Neural-network predictions for known or invented materials (not simulated directly)

[ML-r2SCAN and r2SCAN+rVV10] KNdTe3Zn (Cmcm): ε∞ = 6.46
[ML-HSE06 with spin-orbit coupling where it matters, over all directions] As3Hf2KO12 (R-3c): electron effective mass = 0.54 m_e
[ML-DFT-r2SCAN] Ir7Ag4 (P21): formation enthalpy = 0.11 eV atom⁻¹
[ML-DFT-r2SCAN] Y2Al (P6322), neutral Al vacancy, Al-rich: defect formation enthalpy ΔHf = 2.14 eV
[ML-r2SCAN+rVV10 with HSE06 band edges] Ag(111) bonded to YPO4(100): n-SBH = 3.57 eV
[ML-HSE06 with spin–orbit coupling] AlxGa1−xP (x = 0.0625)/AlAs1−xPx (x = 0.375) heterojunction, coherently strained to (110)-oriented Al0.5Ga0.5P (remark: this method failed a lab check): valence band offset (Al0.0625Ga0.9375P relative to AlAs0.625P0.375) = 0.04 eV
[ML-HSE06 with spin–orbit coupling] Si/Si0.125Ge0.84375Sn0.03125 heterojunction, coherently strained to (110)-oriented Ge (remark: this method failed a lab check): valence band offset (Si relative to Si0.125Ge0.84375Sn0.03125) = -0.53 eV
[ML-HSE06 with spin–orbit coupling] InAs/InxGa1−xP (x = 0.75) heterojunction, coherently strained to (001)-oriented GaAs (remark: this method failed a lab check): valence band offset (InAs relative to In0.75Ga0.25P) = 0.72 eV
[ML-DFT-r2SCAN] (11-20) Hf5SSn3 surface (P6_3/mcm): E_surf = 1.55 J m-2
[ML-DFT-r2SCAN] (110) Cu3Sb4Y3 surface (I-43d): E_surf = 1.12 J m-2
[ML-DFT-r2SCAN] Zn2Zr3O8 (P1): εs = 20.1
[ML-DFT-r2SCAN] HfO2/RuSr interface (remark: a learned potential made the glass): ideal work of separation with unrelaxed surfaces = 2.33 J m-2
[ML-DFT-r2SCAN] InNaS4Zr (Imma): hole mass = 1.05 m_e
[an ML model of a dielectric-dependent hybrid with spin–orbit coupling] β-Al0.5In0.25Ga1.25O3/β-AlxIn1−xGaO3 (x = 0.5) heterojunction, coherently strained to (010)-oriented β-In0.25Ga1.75O3 (remark: this method failed a lab check): conduction band offset (β-Al0.5In0.5GaO3 relative to β-Al0.5In0.25Ga1.25O3) = -0.28 eV
[ML-r2SCANh] Hf15Li24N28 (P3): predicted Eg = 2.45 eV
[ML-r2SCAN+rVV10] (0001) Al2GeRe surface (P-3c1): E_surf = 1.51 J m-2
[ML-DFT-r2SCAN] Ga3LaMn (Pm-3m): formation enthalpy = -0.46 eV atom⁻¹
[ML-DFT-r2SCAN] (010) Eu2O10Rb2Ti3 surface (Cmce): E_surf = 0.24 J m-2
[ML-DFT-r2SCAN] Ru (P6_3/mmc), isolated Fe solute atom: ΔH_sol (elemental solute reference) = 0.42 eV
[ML-r2SCAN+rVV10] hexagonal C(0001)/hexagonal AlN(11-20) interface (remark: this method failed a lab check): interfacial work of separation = 0.37 J m-2
[ML-r2SCAN+rVV10] trigonal MgCl2(0001)/rhombohedral GeSb2Te4(0001) interface, lattice match 2 (remark: this method failed a lab check): interfacial work of separation = 0.17 J m-2
[ML-DFT-r2SCAN] MgO3Sn (Cmcm) (remark: without LO-TO splitting): highest Γ-point phonon frequency = 723 cm^-1
[ML-DFT-r2SCAN] Al2O3/largely disordered ScV interface, with 7 O/nm² at the interface (remark: a learned potential made the glass): ideal work of separation with unrelaxed surfaces = 2.84 J m-2
[ML-r2SCAN+rVV10 with HSE06 band edges] hexagonal K3Bi(10-10) grown on tetragonal PdSe(001): valence band offset (K3Bi relative to PdSe) = 0.59 eV